Estimates, from a fitted model

Columns: ML-estimated volume per atom [Å³]; ML-estimated bulk modulus K [GPa]; ML-estimated formation enthalpy [eV/at.]
Sr3Yb2TeO5, 18.1, 86, -3.19
VPb₂IO₇, 15.6, 49.7, -1.43
HgBa₁.₂Sr₀.₈CaCu₂O₆.₂₂, 14.8, 92, -1.94
CaSb, 31, 42.0, -1.03
NaBMo₆I₁₄, 33, 19.3, -0.46
SrCo2Te3WO11, 14.3, 62, -1.66
Cu₅S₄F₂, 15.3, 69, -0.62
LiBaNb2O6F, 13.5, 82, -3.09